# A fitted model's guesses for known or invented materials

When the ZnO (000-1)/Nb3In interface is calculated with ML-r2SCAN with HSE06 band edges (remark: this method failed a lab check), the electron barrier is 0.16 eV. We ran ML-r2SCAN with HSE06 band edges on the H-terminated diamond (001)/ZrNi2Ga interface (remark: this method failed a lab check) and found that its electron barrier is 4.67 eV.